Machine-learning estimates, not calculations

According to ML-estimated HSE06, the Ge_In–Ge_In complex in c-diindium trioxide has a binding energy of the complex (neutral defects, isolated defects minus complex) of -0.3 eV.

According to surrogate HSE06, Se on O's site next to interstitial Ni in anatase TiO2 (space group I41/amd) has a binding energy of the complex (Se_O^2+ + Ni_i^2+ -> (Se_O–Ni_i)^4+, isolated defects minus complex) of -0.13 eV.

According to estimated HSE06, Al on C's site next to O on C's site in 4H-SiC (space group P63mc) has a binding energy of the complex (Al_C^1- + O_C^2+ -> (Al_C–O_C)^1+, isolated defects minus complex) of 1.58 eV.

At the ML-HSE06 level, the Au_Ge–Al_Ge complex in diamond-cubic germanium (space group No. 227) shows a binding energy of the complex (E_F at the CBM, isolated defects minus complex) of 0.11 eV.

At the ML-estimated HSE06 level, the Mn_i–Mo_W complex in 2H-tungsten(IV) selenide shows a binding energy of the complex (Mo_W^0 + Mn_i^0 -> (Mo_W–Mn_i)^0, isolated defects minus complex) of 0.05 eV.

According to ML-predicted HSE06, the Ga_i–Fe_Ga complex in wurtzite gallium mononitride (space group No. 186) has a binding energy of the complex (neutral defects, isolated defects minus complex) of 2.39 eV.

At the ML-predicted HSE06 level, the Y_Ga–Cu_Ga complex in beta-gallium sesquioxide shows a binding energy of the complex (Cu_Ga^0 + Y_Ga^0 -> (Cu_Ga–Y_Ga)^0, isolated defects minus complex) of 0.17 eV.

At the surrogate HSE06 level, W on Mo's site next to interstitial O in 2H-MoS2 (space group P63/mmc) shows a binding energy of the complex (W_Mo^0 + O_i^0 -> (W_Mo–O_i)^0, isolated defects minus complex) of -0.04 eV.

At the ML-HSE06 level, the Sb_Be–Re_Be complex in α-beryllium monoxide shows a binding energy of the complex (neutral defects, isolated defects minus complex) of 1.83 eV.

At the ML-predicted HSE06 level, interstitial Cu next to interstitial H in monoclinic HfO2 (space group P21/c) shows a binding energy of the complex (Cu_i^1+ + H_i^1+ -> (Cu_i–H_i)^2+, isolated defects minus complex) of 0.02 eV.

At the ML-predicted HSE06 level, the Cu_i–Si_Zr complex in monoclinic zirconium(IV) oxide (space group No. 14) shows a binding energy of the complex (Si_Zr^0 + Cu_i^1- -> (Si_Zr–Cu_i)^1-, isolated defects minus complex) of 1.6 eV.

According to estimated HSE06, the Ni_Si–Be_Hf complex in hafnon (hafnium(IV) silicate) has a binding energy of the complex (E_F at the VBM, isolated defects minus complex) of 0.85 eV.

According to surrogate HSE06, the S_N–Lu_Al complex in wurtzite aluminium nitride (space group No. 186) has a binding energy of the complex (Lu_Al^0 + S_N^1+ -> (Lu_Al–S_N)^1+, isolated defects minus complex) of -0.08 eV.

According to ML-estimated HSE06, the Cu_i–Re_Al complex in α-aluminum(III) oxide has a binding energy of the complex (neutral defects, isolated defects minus complex) of 2.66 eV.

At the ML-predicted HSE06 level, the Mg_In–Ga_P complex in zinc-blende indium monophosphide shows a binding energy of the complex (Ga_P^2+ + Mg_In^1- -> (Ga_P–Mg_In)^1+, isolated defects minus complex) of 1.07 eV.

At the ML-estimated HSE06 level, the Be_i–Ba_Y complex in cubic yttrium sesquioxide shows a binding energy of the complex (Ba_Y^1- + Be_i^0 -> (Ba_Y–Be_i)^1-, isolated defects minus complex) of 0.18 eV.

At the estimated HSE06 level, the W_In–Sr_In complex in CuAu-type In0.5Ga0.5As (an ordered alloy) shows a binding energy of the complex (Sr_In^1- + W_In^1+ -> (Sr_In–W_In)^0, isolated defects minus complex) of 0.38 eV.

According to ML-estimated HSE06, the Ca_Si–C_O complex in alpha-quartz silicon(IV) oxide has a binding energy of the complex (C_O^0 + Ca_Si^2- -> (C_O–Ca_Si)^2-, isolated defects minus complex) of -0.07 eV.

According to ML-estimated HSE06, the Na_i–Ta_Si complex in diamond cubic elemental silicon has a binding energy of the complex (Ta_Si^1+ + Na_i^1+ -> (Ta_Si–Na_i)^2+, isolated defects minus complex) of -0.18 eV.

At the ML-predicted HSE06 level, Sc on B's site next to a vacancy of B in h-BN (space group P63/mmc) shows a binding energy of the complex (Sc_B^1+ + V_B^0 -> (Sc_B–V_B)^1+, isolated defects minus complex) of 3.89 eV.

At the ML-estimated HSE06 level, the H_i–Y_Si complex in β-trisilicon tetranitride shows a binding energy of the complex (Y_Si^0 + H_i^1+ -> (Y_Si–H_i)^1+, isolated defects minus complex) of 0.77 eV.

According to ML-HSE06, La on Ti's site next to Zr on Sr's site in tetragonal SrTiO3 (space group I4/mcm) has a binding energy of the complex (La_Ti^1- + Zr_Sr^1+ -> (La_Ti–Zr_Sr)^0, isolated defects minus complex) of 0.18 eV.

According to ML-HSE06, the Cl_i–F_N complex in sinoite (disilicon dinitride oxide) has a binding energy of the complex (F_N^2+ + Cl_i^1- -> (F_N–Cl_i)^1+, isolated defects minus complex) of 4.36 eV.

According to ML-estimated HSE06, the Li_i–Mg_C complex in carbon (C) (space group No. 227) has a binding energy of the complex (neutral defects, isolated defects minus complex) of 5.93 eV.

According to estimated HSE06, the Cr_i–Cl_O complex in cassiterite (tin(IV) oxide) has a binding energy of the complex (E_F at midgap, isolated defects minus complex) of -0.85 eV.

According to surrogate HSE06, the C_i–V_O complex in B1 magnesium monoxide has a binding energy of the complex (V_O^2+ + C_i^2+ -> (V_O–C_i)^4+, isolated defects minus complex) of -0.07 eV.